| formula | symmetry | case | functional | remark | result |
|---|---|---|---|---|---|
| Ba3YSi4O12 | P63/mmc, #194 | - | ML-r2SCAN meta-GGA | - | shear modulus 46.3 GPa |
| Fe2Si3O8 | C2/m | (100) surface | an ML model of the study of adsorption in HSE06 (starting from r2SCAN's structures) | - | E_ads of CO (HSE06) -0.53 eV |
| amorphous As52Y30La18 oxide | - | - | ML-r2SCAN meta-GGA | a learned potential made the glass | formation energy -2.80 eV/atom |
| GdAuZn2 (1 5 0) surface | Cmcm, #63 | - | ML-r2SCAN meta-GGA | - | WF 3.71 eV |
| YSb | P-62m | - | ML-r2SCAN+rVV10 | - | shear modulus 37.0 GPa |
| RbKFe2P2 (0 0 1) surface | P4mm, #99 | - | ML-r2SCAN+rVV10 | - | WF 2.05 eV |
| AlIrSe3 | R3m, #160 | - | ML-r2SCAN meta-GGA | - | r2SCAN electronic dielectric constant 9.8 |
| Ca3Mg3Te2O12 | Ia-3d, #230 | tantalum-on-oxygen substitution | ML-HSE06 hybrid DFT | further charges may be stable | (-/0) acceptor level above the valence band 4.19 eV |
| KRb7Bi4OsO7 (10-14) surface | P63/mmc, #194 | - | ML-r2SCAN meta-GGA | - | surface energy γ 0.28 J/m2 |
| La2Sb2AsPd5 | I4/mmm, #139 | - | ML-r2SCAN meta-GGA | - | ΔHf -0.92 eV/atom |
| B58Si25H9C8 glass (2.652 g/cm3) | - | - | ML-r2SCAN+rVV10 | a learned potential made the glass | formation energy 0.27 eV/atom |
| VTe2/single-layer HfSe2 | - | - | ML-r2SCAN+rVV10 | - | unrelaxed work of separation W_sep 0.27 J/m2 |